Estimates, from a fitted model

For each compound: ML-estimated band gap [eV]; ML-estimated highest optical mode frequency [cm⁻¹]; ML-estimated volume per atom [Å³ per atom]
Sr<sub>2.82</sub>Cd<sub>0.18</sub>Bi<sub>2</sub>Te<sub>2</sub>S<sub>4</sub> is 0.94 268 29.2
AlBa<sub>6</sub>F<sub>15</sub> is 9.58 486 17.36
AgMo<sub>2</sub>O<sub>7</sub>Ta is 1.46 857 11.64
NiHg3(SeCl2)2 is 2.04 341 25.3
CuHoSeO (P4/nmm, #129) is 2.52 492 16.32
InAg<sub>1.75</sub>Sb<sub>5.4625</sub>Bi<sub>0.2875</sub>Se<sub>11</sub> is 0.89 219 26.2
Ta<sub>8</sub>Cs<sub>2</sub>Te<sub>4</sub>O<sub>29</sub> is 3.81 956 15.10
Cs2BaSnS4 is 3.35 359 33.5
In1.9Sn0.1O3 is 3.67 677 12.84
LaSr<sub>3</sub>P<sub>3</sub> is 1.18 271 27.9
GeSe<sub>0.96</sub>S<sub>0.04</sub> is 1.20 257 22.9
MnP<sub>4</sub>Se<sub>7</sub> is 1.90 453 24.0
Hf2P4SeO15 is 5.33 1253 14.41
Ru<sub>0.92</sub>Sn<sub>0.08</sub>Se<sub>2</sub> is 0.81 296 18.06
SnHg4Te8Pb is 0.59 184 33.2
Sr<sub>3</sub>AsN is 1.21 324 26.0
Al<sub>0.45</sub>Co<sub>0.55</sub>Sb<sub>0.58</sub>Te<sub>0.42</sub> is 0.56 347 21.0
BeSb<sub>2</sub> is 0.66 449 24.8
CuCeSe3 is 0.85 227 23.1
PrAgS<sub>1.6</sub>Se<sub>0.4</sub> is 1.97 290 23.0
Zn<sub>3</sub>As<sub>0.2</sub>P<sub>1.8</sub> is 1.31 353 18.71
Tm2Hg2Ir2S9 is 1.52 384 20.9
NbNa<sub>3</sub>Te<sub>4</sub> is 1.59 256 32.6
GaY<sub>4</sub>SbSe<sub>9</sub> is 1.44 267 24.6